Surrogate-model predictions

1. cubic Nb₃Sn(110) deposited on cubic Ir(111): ML-r2SCAN+rVV10 work of separation per unit area 5.46 J/m²
2. C2/m Zn2V2O7(110) on P-1 Mg2V2O7(010): ML-r2SCAN+rVV10 work of separation per unit area 1.07 J/m²
3. tetragonal Hf₂Si(101) deposited on hexagonal MoP(101̄1): ML-r2SCAN+rVV10 work of separation per unit area 4.09 J/m²
4. cubic Pd(110) deposited on cubic NiO(100): ML-r2SCAN+rVV10 (remark: this method failed a lab check: work of separation) work of separation per unit area 1.59 J/m²
5. tetragonal TiAl(101) deposited on tetragonal SeO₂(100): ML-r2SCAN+rVV10 (remark: this method failed a lab check: work of separation) work of separation per unit area 2.9 J/m²
6. Fd-3m LaNi2(111) on C2/c Ta6S(001): ML-r2SCAN+rVV10 work of separation per unit area 3.57 J/m²
7. cubic TiPtSn(110) deposited on tetragonal InGaSb₂(100) [zincblende (110)]: ML-r2SCAN+rVV10 work of separation per unit area 2.23 J/m²
8. orthorhombic RbO(011) deposited on orthorhombic BaCu₂Se₂(001): ML-r2SCAN+rVV10 work of separation per unit area 0.82 J/m²